Surrogate-model predictions

crystal & case & method & remark & transition level above valence band (0/-1) [eV] \\
\hline
diamond cubic silicon & silver–platinum defect pair (Ag(Si)–Pt(Si)) & ML-predicted hybrid DFT (HSE06) & shallow levels aren't counted & 0.62 \\